Estimated by a model fitted to DFT

tetragonal CuAu (001) on rhombohedral Zr3O (0001); ML-r²SCAN+rVV10; work of separation: 4 J/m2